We used a machine-learned model to estimate what the named method would give for every value below; these are not calculations or measurements. Some random noise has been added.

ML-estimated HSE06 puts the neutral-pair binding energy for Ti at an interstitial site next to interstitial O in quartz-type GeO2 at 4.4 eV.
The ML-estimated HSE06 binding energy (drop in energy from two distant neutral defects to one neutral pair) for Br substituting for Se immediately neighbouring a single Li atom replacing Mo in monolayer MoSe2 is 2.20 eV.
System: a pair of adjacent defects in TiO2 (P42/mnm) comprising the Au_i defect and Te at a site normally held by O; functional: ML-estimated HSE06; pair binding strength (energy by which the neutral pair lies below its separate neutral constituents): -0.6 eV.
Note on a complex of Li at an interstitial site and S at an interstitial site at nearest-neighbour separation in HfZrO4: pair dissociation energy (energy needed to split the neutral pair into isolated neutral defects) with ML-estimated HSE06 is 3.2 eV.
